Rough figures, taken from calculations and perturbed at random.

For C on B's site next to interstitial H in BN (F-43m), the approximate HSE (+/0) charge transition level above the VBM is about 2.65 eV.
Modelling Si on Hf's site next to Sr on Hf's site in HfO2 (Pca21) (remark: the host may rearrange around Si_Hf–Sr_Hf(0)) with approximate PBE0, one finds that the (0/2-) charge transition level above the VBM is 2.20 eV.
As for Al on Si's site next to F on O's site in ZrSiO4 (I41/amd), the (+/0) charge transition level above the VBM with approximate PBE0 comes out at 0.02 eV.
Using approximate HSE, we find that the (+/-) charge transition level above the VBM for a substitutional Y impurity at the Zr site neighboring a vacant O site in zirconium silicate (I4_1/amd) is about 3.62 eV.
For C on O's site next to interstitial H in monoclinic ZrO2 (P21/c), approximate HSE gives the (-/3-) charge transition level above the VBM as about 5.05 eV.
For a substitutional N impurity at the O site neighboring a vacant O site in monoclinic hafnium oxide (P2_1/c) (remark: the host may rearrange around N_O–v_O(+5)), the approximate r²SCAN (5+/4+) charge transition level above the VBM is 0.57 eV.
